## Cu$_{6}$AgGa$_{5}$ (Cmmm)
ML-r²SCAN results
plasma frequency along the direction where it is highest: 8.1 eV

## YSnSe (P4/nmm)
ML-r2SCAN+rVV10 results
plasma frequency along the direction where it is highest: 6.3 eV